formula; space group; system; method; remark; result
BScO3 on top of GaN; -; -; ML-r²SCAN with hybrid band edges; "a learned potential made the glass; this method failed a lab check"; CBO (barrier for electrons) 2.92 eV
Au (001)–NaF (110) interface; -; -; ML-r²SCAN+rVV10 with HSE06 band edges; -; φ_Bn 4.48 eV
(0 1 0) GaKAs2O7 surface; P-1; -; ML-r2SCAN; -; surface energy γ 0.43 J/m²
AlReH44C30N2O2; P4mm; -; ML-r²SCAN+rVV10; -; estimated energy gap 2.42 eV
BiNi2Mg; Amm2; -; ML-r²SCAN+rVV10; -; estimated energy gap 0.00 eV
(0 1 0) GaInAg surface; Pmmm; -; ML-r2SCAN; -; WF 4.24 eV
Sb4As6Se18; P21/c; Vac_Sb center, growth conditions most conducive to defect formation; ML-r²SCAN+rVV10 with HSE06 band edges; further charges may be stable; defect formation energy at mid-gap 0.53 eV
Al (001)–GaPO4 (01−12) interface; -; -; ML-r²SCAN+rVV10; this method failed a lab check; W_sep 0.96 J/m²